Estimates, from a fitted model

Columns: ML-estimated characteristic Debye temperature [K]; ML-estimated thermal conductivity [W/(m K)]; ML-estimated bulk modulus [GPa]
As2KPt2 | 172, 11, 56
In0.9P0.1 | 123, 21, 41.8
Al4Ce3Si4 | 378, 5.0, 85
AlCo4Hf5 | 290, 26, 150
Hf5HC6 | 535, 24, 235
Mg0.85V1.8Nb0.2Se4 (#12) | 275, 2.0, 75
As2F12Ni | 260, 2.5, 20.4
Nb0.3W0.7Si2 | 633, 29, 217
CuGa8Lu2 | 294, 33, 83
BiInS | 145, 1.6, 27.1
NiS1.8Se0.2 | 401, 4.0, 89
AlMo5Sn2 | 405, 14, 196
Mo0.95Ti0.05 (#229) | 450, 110, 258
AgGa2P2 | 325, 2.6, 78
Bi2Li3 (#166) | 184, 11, 29.6
CrMgP | 443, 4.8, 83